Machine-learning estimates, not calculations

YGe (111)/PtGe (001) / surrogate r²SCAN+rVV10 / work of separation: 2.19 J m-2
W (110)/rock salt-structured NaCl (110) / surrogate r²SCAN+rVV10 (remark: this method failed a lab check: a work of adhesion's change between two substrates) / work of separation: 0.64 J m-2